These calculated values have been blurred a little, so none is exact.

Using approximate r2SCAN+rVV10 with HSE06 band edges, we find that the conduction band offset (top layer relative to the bottom layer) for a SnSb2Te4/PtTe2 heterobilayer is about -0.6 eV.
Applied to vacancy-assisted diffusion of substitutional nickel on tungsten sites in cubic W (Im-3m, bcc), approximate r²SCAN gives the vacancy formation energy as 3.36 eV.
The approximate r2SCAN+rVV10 with HSE06 band edges conduction band offset (film relative to the substrate) for PbCl2 (100) (Pnma) with a Ca3SiO (100) (Pnma) overlayer is about 0.49 eV.
What does approximate HSE06 give for the E(3+/2+) - E_VBM of the complex formed by carbon incorporated on the oxygen sublattice and hafnium incorporated on the gallium sublattice (CO–HfGa) in beta-Ga2O3 (C2/m) (remark: the host may rearrange around C_O–Hf_Ga(+3); the host may rearrange around C_O–Hf_Ga(+2))? 1.98 eV.
The entry for the complex formed by aluminum incorporated on the silicon sublattice and a silicon vacancy (AlSi–VSi) in 3C-CSi (remark: Al_Si–v_Si(0) can rearrange into a lower defect; Al_Si–v_Si(-1) can rearrange into a lower defect; Al_Si–v_Si can rearrange into a lower defect) records the approximate HSE06 E(0/-) - E_VBM as about 0.82 eV.
Method: approximate r2SCAN+rVV10 with HSE06 band edges; property: valence band offset (bottom layer relative to the top layer); structure: a BiTeBr/Sb2Te3 heterobilayer (remark: unreliable, as it has next to no gap; this method failed a lab check: barrier for holes); value: 1.1 eV.
Result for the complex formed by the oxygen self-interstitial and the oxygen self-interstitial (O_i–O_i) in bixbyite O3Y2, approximate HSE06 level, E_bind (> 0 is attractive) for neutral defects: -0.1 eV.
Property: 3D migration barrier; system: Ti_i migration in cubic Si (Fd-3m, diamond-cubic, singly positive, unpaired electrons: 3); approximate HSE06 value: about 2.0 eV.
At the approximate r2SCAN+rVV10 level, the interfacial work of separation for Mo2C (101) (Pbcn)/RbHoO2 (0001) (R-3m) (remark: this method failed a lab check: work of separation) is about 0.3 J m-2.
For a system consisting of the complex formed by nitrogen incorporated on the sulfur sublattice and oxygen incorporated on the sulfur sublattice (NS–OS) in 2H-MoS2 (remark: N_S–O_S(0) has its parts in two layers), the approximate HSE06 E_CBM - E(0/-) is 1.5 eV.
Note that the approximate HSE06 E(4+/3+) - E_VBM for the complex formed by nitrogen incorporated on the oxygen sublattice and nitrogen incorporated on the oxygen sublattice (NO–NO) in rhombohedral AlLaO3 is about 1.3 eV.
